These calculated values have been blurred a little, so none is exact.

Within approximate r2SCAN, the ΔG_seg at grain boundaries for O-doped Al at 850 K comes to about -0.41 eV.
The value we adopt for the approximate r2SCAN ΔG_seg at grain boundaries of Sb-doped W at 400 K is about -1.69 eV.
Using approximate r2SCAN, we find that the ΔG_seg at grain boundaries for Rh-doped Ta at 400 K is about -0.24 eV.
Q: What is the approximate r2SCAN ΔG_seg at grain boundaries for As-doped Ti at 900 K? A: -0.57 eV.
In this work, the ΔG_seg at grain boundaries for Zr-doped Pt at 850 K at the approximate r2SCAN level is about 0.0 eV.
Property: ΔG_seg at grain boundaries; system: In in Rh at 500 K; approximate r2SCAN value: about -0.6 eV.
Within approximate r2SCAN, the ΔG_seg at grain boundaries for La in hcp Co at 500 K comes to about -0.9 eV.
This section concerns Mg-doped Ta at 850 K, whose ΔG_seg at grain boundaries in approximate r2SCAN is -0.48 eV.
